Estimates, from a fitted model

For each compound: ML-estimated band gap [eV]; ML-estimated Debye characteristic temperature [K]; ML-estimated hardness H [GPa]
Tl0.95Er0.05SbP2S6 = 2.2, 190, 1.23
NaIn0.86Fe0.14O2 = 2.9, 444, 4.12
As7O5F11 = 5.1, 195, 1.25
GaSe0.3Te0.7 = 1.6, 191, 0.87
Ca3GaS4Cl = 3.7, 321, 2.86
Sn2PdSe0.3S5.7 = 1.4, 241, 2.21
Cd2P3I0.98Br0.02 = 1.8, 226, 2.93
Ti0.6Te5.4Cl2O11 = 3.2, 258, 2.83